a bilayer of TiBr2 was studied in ML-r2SCAN+rVV10 (remark: this method failed a lab check), where its interfacial work of separation equals 0.201 J/m2. a-Y0.7Nb0.3O1.8 on a MoTe2 monolayer substrate was studied in ML-r2SCAN with hybrid band edges (remark: a learned potential made the glass; this method failed a lab check), where its conduction band offset (Y0.7Nb0.3O1.8 relative to MoTe2) equals 1.89 eV. Within ML-r2SCAN+U and HSE06, tetragonal Ba2AlWO6 (I4/mmm) is found to have a static dielectric constant of 22.6. hexagonal Ba9Sr5SiGe8 (P63/mmc) was studied in ML-DFT-r2SCAN, where its bulk modulus K equals 29.5 GPa. a-SiO0.8N0.8 on a 4H-SiC substrate was studied in ML-r2SCAN with hybrid band edges (remark: a learned potential made the glass; this method failed a lab check), where its conduction band offset (Si1O0.8N0.8 relative to 4H-SiC) equals 2.28 eV. tetragonal YIrBN (P4/nmm) was studied in ML-DFT-r2SCAN, where its estimated band gap equals 0.00 eV. rhombohedral MnHfCr2S6 (R3) was studied in ML-HSE06+D3, where its estimated band gap equals 1.42 eV. the HgZnSe (50% Hg)/GaAsSb (12.5% Sb) interface, (001) orientation, at the in-plane lattice constant of GaAs was studied in ML-HSE06 with spin–orbit coupling (remark: this method failed a lab check), where its barrier height for holes going from Hg0.5Zn0.5Se to GaAs0.875Sb0.125 equals -0.51 eV. cubic BiSbS (P213) was studied in ML-DFT-r2SCAN, where its ε_elec from r2SCAN equals 18.1. A (111)-oriented surface of tetragonal Ta4Zr5Sc (P4/mmm) was studied in ML-DFT-r2SCAN, where its E_vac − EF equals 3.73 eV. A (001)-oriented surface of tetragonal TlInP2 (P-4m2) was studied in ML-DFT-r2SCAN, where its ionization potential (IP) equals 5.01 eV. Within ML-DFT-r2SCAN, a (11-24)-oriented surface of trigonal NiSnTeO6 (P-31c) is found to have a surface energy σ of 1.37 J/m2. Within ML-DFT-r2SCAN, Sc4Zn9Au3 (Fmmm) is found to have an estimated band gap of 0.00 eV. Within ML-RPBE, a (110)-oriented surface of tetragonal ScGeN2 (P4/mmm) is found to have a RPBE adsorption energy of C of 3.47 eV. Within ML-DFT-HSE06, the (010) surface of K3La2NpS6 (C2/m) (from the bulk band edges) is found to have an ionization potential (IP) of 4.05 eV. Within ML-DFT-r2SCAN, the Au(Br) alloy at 750 K is found to have a grain boundary segregation free energy of -0.54 eV. triclinic La7Ni7As8P14 (P-1) was studied in ML-DFT-r2SCAN, where its estimated band gap equals 0.00 eV. A neutral Co vacancy in CoNiB (P4/mbm) (Co-rich) was studied in ML-DFT-r2SCAN, where its defect formation energy equals 1.54 eV. tetragonal Sr8TiGaPt6 (P-4m2) was studied in ML-DFT-r2SCAN, where its ωp equals 2.11 eV. hexagonal Zr5Ge3 (10-11)/hexagonal LaCu2 (0001) was studied in ML-r2SCAN+rVV10 (remark: this method failed a lab check), where its separation work equals 3.14 J/m2. trigonal AgNi2Se3 (P-3m1) was studied in ML-DFT-r2SCAN, where its ωp equals 1.06 eV. amorphous Lu82Se18 oxynitride with 50% N was studied in ML-DFT-r2SCAN (remark: a learned potential made the glass), where its static dielectric constant equals 18.7. A (100)-oriented surface of cubic TiNi12Si3 (Im-3m) was studied in ML-DFT-r2SCAN, where its E_vac − EF equals 4.62 eV. Ba5N2P6 (Pbam) was studied in ML-r2SCAN+rVV10, where its ΔEf equals -1.04 eV per atom.